Machine-learning estimates (not calculations):

monoclinic Ag2Cd4ErLuSe8 (P21/c) was studied in ML-r²SCAN and r²SCAN+rVV10, where its static relative permittivity equals 14.2.
Within ML-r²SCAN, BaBi2Ga2O7 (R32) (remark: without LO-TO splitting) is found to have a maximum zone-center phonon frequency (no LO-TO splitting) of 820 cm-1.
the W-terminated W2B(001)/Au(111) interface was studied in ML-r²SCAN+rVV10 (remark: this method failed a lab check), where its work of interfacial separation per unit area equals 3.96 J/m2.
Within ML-r²SCAN+rVV10, YScTe6 (Amm2) is found to have a bulk modulus K of 44.9 GPa.
Within ML-r²SCAN+rVV10, the W(110)/PdSe2 monolayer contact is found to have a rigid work of separation of 4.88 J/m2.
Within ML-r²SCAN, La5Co2Te (I4/mcm) is found to have an estimated bandgap of 0.00 eV.
hexagonal Al4Bi4S9Sr4 (P63) was studied in ML-r²SCAN+rVV10, where its average LTC at 300 K excluding isotope scattering, from r2SCAN Boltzmann transport calculations equals 0.80 W m⁻¹ K⁻¹.
Within ML-RPBE, the (100) surface of orthorhombic FeRh6Ta5 (Immm) is found to have a RPBE ΔE_ads(*H) of -0.68 eV.